Read every value below as a machine-learned estimate of what the stated method would give, not as a calculation or measurement. Some random noise has been added.

Q: What is the ML-predicted r2SCAN+rVV10 relaxed separation work for the Zr (0001)/Ti-terminated TiB$_{2}$ (0001) stack with an amount of P equivalent to 1.17 ML between the layers (remark: this method has passed no lab check, and failed one on pairs that react)? A: about 4.2 J m⁻².
The value we adopt for the ML-predicted r²SCAN energy of segregation (dopant at the optimal interface site minus dopant in the semiconductor) of Zn at an interstitial site at the plane of contact between CuAl and Si (001) (remark: an idealized interface) is about -1.66 eV.
Within ML-predicted r²SCAN, the relaxed interfacial work of separation for the Rh (001)/baddeleyite-type HfO$_{2}$ (-111) interface after the addition of N impurities at 1.1e15 cm⁻² (remark: not checked against measurements) comes to 0.6 J m⁻².
The short answer is that the ML-predicted HSE06 interstitial detachment energy (cost of moving the added interstitial far from the cluster, all species neutral) for a complex of one vacancy and two Be on adjoining lattice sites in Si with H at an interstitial site attached is 2.2 eV.
For a substitutional Sn atom at the buried interface of ZrN-covered Ge (001) (remark: an idealized interface), the interfacial segregation energy (energy at the preferred interface site, taking the semiconductor interior as zero) at the ML-predicted r²SCAN level of theory is about -0.48 eV.
According to ML-predicted HSE06, the pairing energy for neutral defects (> 0 is attractive) for the Nb_Si–Ta_Si center in Si equals 2.6 eV.
Question: For Rh (111)/MgO (110) with H at 3.2 atoms per nm² between film and substrate (remark: not checked against measurements), what is the relaxed separation energy per unit area in ML-predicted r²SCAN? Answer: about 1.6 J m⁻².
Within the ML-predicted HSE06 approximation, the binding energy (positive if they attract) (between neutral defects) for the complex formed by Sb incorporated on the Ge sublattice and Ca incorporated on the Si sublattice (SbGe–CaSi) in zinc-blende SiGe (an ordered alloy) takes the value 1.6 eV.
Property: work of adhesion (energy per area to part the interface into relaxed surfaces, leaving the impurity where the energy is lower); system: RuO$_{2}$ (100) covered first with Cl at a coverage of 0.82 ML and then with Pt (001) (remark: not checked against measurements); ML-predicted r²SCAN value: 0.3 J m⁻².
In the case of interstitial Zr located at the Si (001)/amorphous Ta$_{0.6}$Si$_{0.4}$O$_{2.3}$ boundary (remark: an idealized interface; a learned potential made the glass), the energy of segregation (dopant at the optimal interface site minus dopant in the semiconductor) from ML-predicted r²SCAN is -2.03 eV.
The ML-predicted HSE06 result for the binding energy of the complex (neutral defects, positive means attraction) of a nearest-neighbor P_Ge–Pt_Si pair in zinc-blende Si₀.₅Ge₀.₅ (compositionally ordered alloy) is about 2.01 eV.
The ML-predicted HSE06 result for the total binding energy (energy released on assembling the neutral cluster from isolated neutral defects) of a complex of one vacancy and two Bi and one Te on adjoining lattice sites in α-Ge is about 5.7 eV.
The ML-predicted HSE06 data give the binding energy (positive if they attract) (between neutral defects) for the Y-Sc pair (Y_Ge–Sc_i) in zinc-blende SiGe (ordered alloy phase) as 3.1 eV.
